formula	space group	functional	result
TlPd2S3	P-3m1	ML-r²SCAN shifted to the HSE06 gap	photon energy hν at the 10 per micron onset of direct absorption 1.4 eV
Sr28Y7TiNb29	I4/mmm	ML-DFT-r2SCAN	interband ε2 at 1.25 eV 25